# Approximate values from a learned model for real and hypothetical materials

With ML-r2SCAN+rVV10, we obtain for β-Co(100)/tetragonal Ti$_5$Se$_4$(110) (remark: this method failed a lab check) a work of separation (WoS) of 1.9 J m⁻².
Calculations on R-3m B6As(0001) on P-3m1 Ge2Sb2Te5(0001) with ML-r2SCAN+rVV10 (remark: this method failed a lab check) yield a work of separation (WoS) of 1.2 J m⁻².
Calculations on orthorhombic Nd$_2$S$_3$(100)/monoclinic AlGa$_3$N$_4$(010) [wurtzite (11-20)] with ML-r2SCAN+rVV10 (remark: this method failed a lab check) yield a work of separation (WoS) of 1.0 J m⁻².
Calculations on hexagonal YB$_2$(11-20)/orthorhombic CaH$_2$(001) with ML-r2SCAN+rVV10 (remark: this method failed a lab check) yield a work of separation (WoS) of 1.5 J m⁻².
Calculations on cubic TiN(100)/monoclinic As$_2$S$_3$(010) with ML-r2SCAN+rVV10 (remark: this method failed a lab check) yield a work of separation (WoS) of 0.7 J m⁻².
With ML-r2SCAN+rVV10, we obtain for Fm-3m LiCl(100) on Pbcn ZnTa2O6(110) (remark: this method failed a lab check) a work of separation (WoS) of 0.5 J m⁻².
Calculations on orthorhombic TiGe$_2$(001)/defect chalcopyrite ZnAl$_2$Se$_4$(100) with ML-r2SCAN+rVV10 (remark: this method failed a lab check) yield a work of separation (WoS) of 0.7 J m⁻².
Calculations on tetragonal Zr$_2$Ni(211)/cubic Lu$_2$Ti$_2$O$_7$(100) with ML-r2SCAN+rVV10 (remark: this method failed a lab check) yield a work of separation (WoS) of 2.4 J m⁻².
Calculations on tetragonal Nb$_4$N$_5$(100)/hexagonal Y$_5$Ge$_3$(10-10) with ML-r2SCAN+rVV10 (remark: this method failed a lab check) yield a work of separation (WoS) of 2.7 J m⁻².
Calculations on R-3m NaLuS2(10-14) on Fd-3m HfMo2(111) with ML-r2SCAN+rVV10 (remark: this method failed a lab check) yield a work of separation (WoS) of 1.9 J m⁻².
With ML-r2SCAN+rVV10, we obtain for rhombohedral NiS(11-20)/cubic TiN(100) (remark: this method failed a lab check) a work of separation (WoS) of 1.4 J m⁻².
With ML-r2SCAN+rVV10, we obtain for I4mm BaSrTi2O6(100) [perovskite (110)] on P3221 SiO2(01-11) (remark: this method failed a lab check) a work of separation (WoS) of 2.1 J m⁻².